Estimates, from a fitted model

Columns: ML-estimated enthalpy of formation [eV per atom]; ML-estimated thermal conductivity [W m⁻¹ K⁻¹]; ML-estimated bulk modulus [GPa]
Sr5Cr3Ir2O18: -2.2, 2.1, 86
Al3PIr4: -0.8, 24, 251
LiEuF4: -3.9, 3.5, 73
Cs2RbPrCl6: -2.5, 0.60, 16.1
Rh0.5025Mo0.1675S2: -0.50, 4.7, 44.2
Y3Zn2Si2N7: -1.4, 3.9, 156
Na3Ga2: -0.11, 30, 23.8
Sr(HF2)2: -2.8, 2.0, 40.4
Nb0.8265W0.0435B2: -0.70, 74, 288
Rb8TmCd2SBr13: -1.8, 0.48, 15.4
Rb5ReBr9: -1.6, 0.50, 12.8
Gd2Sc3AlSi2C: -0.79, 5.6, 88
Mg6O: -0.65, 50, 49.8
Cr0.8Ru0.2: 0.06, 15, 210
K3FeF6: -2.9, 2.1, 38.4
TbHSe: -1.6, 4.0, 88
Sc2Ti2O7: -3.6, 3.2, 195
Nd5Br3: -1.3, 4.2, 39.1
NaTlS: -0.76, 0.9, 19.9
Ba2Ce2NiWO10: -3.0, 1.8, 115
Ba4TmB3O10: -3.2, 1.6, 77
Rb3YAg6S6: -0.9, 0.46, 40.1
Li2H2CrO5 (P21): -1.7, 2.7, 26.8
NdSe3: -1.4, 7.7, 49.8
Hf6N5: -1.8, 19, 248
Zr5Pd3 (P63/mcm): -0.56, 8, 127
Y3AlAu5: -0.8, 11, 102
Rb3SrIrCl9: -1.9, 0.60, 16.6
AlBeF5: -3.8, 6.5, 47.3
Zr0.8Fe0.2O2 (P4_2/mnm): -3.4, 4.2, 188
Sb3Pt: -0.41, 5.4, 111
PSb: -0.04, 9, 42.0